{"formula": "Sr6In6Fe4Si4O29", "sg": "Ima2", "xc": "ML-r²SCAN", "formation energy per atom [eV/atom]": -2.50}
{"formula": "TaGaCu2Mo3C6", "sg": "Pmmn", "xc": "ML-r²SCAN", "formation energy per atom [eV/atom]": -0.09}
{"formula": "SrLi2Bi", "sg": "Cm", "xc": "ML-r²SCAN", "formation energy per atom [eV/atom]": -0.66}
{"formula": "La2NiO5", "sg": "Cccm, orthorhombic", "xc": "ML-r2SCAN+U", "formation energy per atom [eV/atom]": -2.66}
{"formula": "Sc12Al3Ag18Pd4", "sg": "I-4", "xc": "ML-r²SCAN", "formation energy per atom [eV/atom]": -0.36}
{"formula": "NbZn2Sn", "sg": "Imm2", "xc": "ML-r²SCAN", "formation energy per atom [eV/atom]": -0.08}
{"formula": "CaY2CoSn", "sg": "P4/mmm, tetragonal", "xc": "ML-r²SCAN", "formation energy per atom [eV/atom]": -0.38}
{"formula": "WMo2N6", "sg": "Pm, monoclinic", "xc": "ML-r²SCAN", "formation energy per atom [eV/atom]": -0.35}
{"formula": "CdInPdAu2F13", "sg": "P63/m", "xc": "ML-r2SCAN+U", "formation energy per atom [eV/atom]": -1.82}
{"formula": "CaSr4O5", "sg": "C2/m, monoclinic", "xc": "ML-r2SCANh", "formation energy per atom [eV/atom]": -3.01}
{"formula": "Co8GaGe", "sg": "P4/m, tetragonal", "xc": "ML-r²SCAN", "formation energy per atom [eV/atom]": -0.02}
{"formula": "Ba4YBi2AlO12", "sg": "P-1", "xc": "ML-r2SCAN+rVV10", "formation energy per atom [eV/atom]": -2.65}
{"formula": "SrCaGePt3", "sg": "P-3m1, trigonal", "xc": "ML-r²SCAN", "formation energy per atom [eV/atom]": -0.92}
{"formula": "RbCoRhS3", "sg": "P21/m", "xc": "ML-r²SCAN", "formation energy per atom [eV/atom]": -0.78}
{"formula": "Y28Zr5Rh7Se25", "sg": "Cmmm", "xc": "ML-r²SCAN", "formation energy per atom [eV/atom]": -1.74}
{"formula": "MgBe2Al2N4", "sg": "R3m", "xc": "ML-r²SCAN", "formation energy per atom [eV/atom]": -1.26}